Values estimated by a neural network (not simulated directly):

formula & space group & case & method & remark & result \\
\hline
a-AlGeS (atomic ratio Al:Ge:S = 18:18:64) & - & - & ML-r2SCAN+D3 & a learned potential made the glass & energy of formation per atom -0.67 eV/atom \\
CoMo2As2Ru & I41/amd & - & ML-r2SCAN, from the Fermi surface & - & average unscreened plasma frequency 2.94 eV \\
Al$_x$Ga$_{1-x}$As (x = 0.125)–GaAs$_{1-x}$Sb$_x$ (x = 0.5) heterointerface grown on GaP(001) & - & - & ML-HSE06 + SOC & this method failed a lab check & VBO (first layer − the second layer) -0.77 eV \\
Zn$_x$Cd$_{1-x}$Se (x = 0.375)–In$_{0.8125}$Al$_{0.1875}$As$_{0.5}$P$_{0.5}$ heterointerface grown on InP(001) & - & - & ML-HSE06 + SOC & this method failed a lab check & CBO (second layer − the first layer) 0.17 eV \\
PdSn & P63/mmc & Pd and Sn on each other's sites, charge: 0 & ML-r2SCAN & - & formation energy of a close antisite pair 2.41 eV \\
LaCu$_4$Ge$_2$ & Cmmm, #65 & (331) face & ML-r2SCAN & - & r2SCAN-calculated fluorine adsorption energy ΔE_F -1.79 eV \\
CaCd$_6$Al$_2$ & P4/mmm, #123 & (001) face & ML-r2SCAN & - & work function Φ 3.54 eV \\
wadeite (K$_2$ZrSi$_3$O$_9$) & - & $\mathrm{N_{O}}$ center & ML-DD-RSH-CAM & further charges may be stable & trap level E$_t$ − E$_v$ (0/−1) 4.66 eV \\
amorphous Al46Hf43Y11 oxynitride with 50% N & - & - & ML-r2SCAN with HSE06's shift & a learned potential made the glass; this method failed a lab check & predicted optical gap E$_{opt}$ from Tauc extrapolation 3.66 eV \\
amorphous SiO$_2$/HfO$_2$ interface modified by an oxide layer of 50 at.% C and 50 at.% Ca on a cation basis & - & - & ML-r2SCAN & a learned potential made the glass; this method failed a lab check; the HfO2 is largely crystalline & threshold voltage shift -0.766 V \\
Sb(0001)/BeAl$_2$O$_4$(100) stack & - & - & ML-r2SCAN+rVV10 with HSE06 band edges & - & Φ$_{Bn}$ 5.38 eV \\
Bi$_3$W$_2$SbO$_{12}$ & P1, #1 & - & ML-r2SCAN & without LO-TO splitting & highest optical phonon frequency at Γ 936 cm⁻¹ \\
CuTaO$_4$ & Imma, #74 & - & ML-r2SCAN+U & - & predicted band-gap energy 0.49 eV \\
P63/mcm Zr5Ge3(10-10) on P-4m2 InGaP2(100) [zincblende (110)] & - & - & ML-r2SCAN+rVV10 & this method failed a lab check & work of separation per unit area 2.71 J/m² \\
Ru2Ir3 & C2/c & - & ML-r2SCAN & - & formation energy -0.01 eV/atom \\
Sr$_2$Mg$_5$Si$_3$ & P4mm, #99 & - & ML-r2SCAN & - & formation energy -0.31 eV/atom \\
Ni$_3$Sn$_4$ on diamond(100) & - & - & ML-r2SCAN with HSE06 band edges & this method failed a lab check & Φ$_{Bn}$ 4.57 eV \\
Nb$_3$Ga$_2$ on InAlP$_2$(001) & - & - & ML-r2SCAN with HSE06 band edges & this method failed a lab check & Φ$_{Bn}$ 1.01 eV \\
Mn11Mo11Pd21Au21 & P4/mmm & - & ML-r2SCAN & - & shear modulus G 51 GPa \\
a-Nb–Ti–La–O (21.2 at.% Nb, 5.8 at.% Ti, 3.3 at.% La and 69.7 at.% O) & - & - & ML-r2SCAN+rVV10 & a learned potential made the glass & Young's modulus E 78 GPa \\
C11H11Br5O5 & P-1 & - & ML-r2SCAN+rVV10 & - & hole effective mass 7.7 m_0 \\
Hf$_3$As$_4$ & I$\bar{4}$3d, #220 & (111) face & ML-r2SCAN+rVV10 & - & work function Φ 4.51 eV \\
Y23FeInSi7 & P1 & - & ML-r2SCAN & - & shear modulus G 33.4 GPa \\
a-Si–Sc–Y–O (18.2 at.% Si, 14.9 at.% Sc, 3.3 at.% Y and 63.6 at.% O) & - & - & ML-r2SCAN & a learned potential made the glass & energy of formation per atom -3.29 eV/atom \\
amorphous SiO2/HfO2 with an oxide layer of 75% Te and 25% Sn & - & - & ML-r2SCAN & a learned potential made the glass; this method failed a lab check; the HfO2 is largely crystalline & threshold voltage shift -0.653 V \\
TiW$_2$GaN$_2$ & P6$_3$/mmc, #194 & - & ML-r2SCAN & - & electron-phonon resistivity at 300 K 54 μΩ·cm \\
AgCuInGaTe$_4$ & I$\bar{4}$, #82 & $\mathrm{Sn_{In}}$ center & ML-HSE06 & further charges may be stable & trap level E$_t$ − E$_v$ (+1/0) 0.73 eV \\
In$_{0.125}$Ga$_{0.875}$As$_{0.125}$Sb$_{0.875}$–Ge heterointerface grown on GaAs(001) & - & - & ML-HSE06 + SOC & this method failed a lab check & VBO (first layer − the second layer) 0.47 eV \\
ZrSiF$_6$ & R$\bar{3}$m, #166 & - & ML-r2SCAN+U & - & electron effective mass 3.9 m_0 \\
PtTi2O6 & P42/mnm & Pt and Ti on each other's sites, charge: 0 & ML-r2SCAN+U & - & formation energy of a close antisite pair -0.05 eV \\
a-GeSbTeS (atomic ratio Ge:Sb:Te:S = 18:5:32:45) & - & - & ML-r2SCAN & a learned potential made the glass & low-frequency dielectric constant 13.4 \\
a-Si–Y–Sc–O–N (30.68 at.% Si, 5.11 at.% Y, 0.73 at.% Sc, 50.14 at.% O and 13.33 at.% N) & - & - & an ML model of a learned potential & - & density (d) 2.86 g/cm^3 \\